# Approximate values from a learned model for real and hypothetical materials (not first-principles results)

When ML MoTe2 in contact with Ti(11-20) is calculated with ML-r2SCAN+rVV10 with HSE06 band edges (remark: this method failed a lab check), the n-type barrier height is 0.82 eV.
We ran ML-r2SCAN+rVV10 with HSE06 band edges on monolayer BiOCl on ZrSiSe (remark: this method failed a lab check) and found that its n-type barrier height is 0.22 eV.
We ran ML-r2SCAN+rVV10 with HSE06 band edges on ML GaTe in contact with Rh(100) (remark: this method failed a lab check) and found that its n-type barrier height is 0.90 eV.
We ran ML-r2SCAN+rVV10 with HSE06 band edges on ML PdS2 in contact with HfTe2 (remark: this method failed a lab check) and found that its n-type barrier height is 0.87 eV.
When ML GaTe in contact with VN(100) is calculated with ML-r2SCAN+rVV10 with HSE06 band edges (remark: this method failed a lab check), the n-type barrier height is 0.41 eV.
When ML WSe2 in contact with AuIn2(111) is calculated with ML-r2SCAN+rVV10 with HSE06 band edges (remark: this method failed a lab check), the n-type barrier height is 0.74 eV.
When ML PtS2 in contact with Hf(0001) is calculated with ML-r2SCAN+rVV10 with HSE06 band edges (remark: this method failed a lab check), the n-type barrier height is 1.85 eV.
When ML WS2 in contact with Ta2Se is calculated with ML-r2SCAN+rVV10 with HSE06 band edges (remark: this method failed a lab check), the n-type barrier height is 0.25 eV.
When ML MoTe2 in contact with AuIn2(111) is calculated with ML-r2SCAN+rVV10 with HSE06 band edges (remark: this method failed a lab check), the n-type barrier height is 0.53 eV.
When ML BiOBr in contact with As(0001) is calculated with ML-r2SCAN+rVV10 with HSE06 band edges (remark: this method failed a lab check), the n-type barrier height is -0.14 eV.
We ran ML-r2SCAN+rVV10 with HSE06 band edges on ML Bi2Se3 in contact with Mg(0001) (remark: this method failed a lab check) and found that its n-type barrier height is -0.87 eV.
When ML SnSe in contact with Ta(111) is calculated with ML-r2SCAN+rVV10 with HSE06 band edges (remark: this method failed a lab check), the n-type barrier height is 0.79 eV.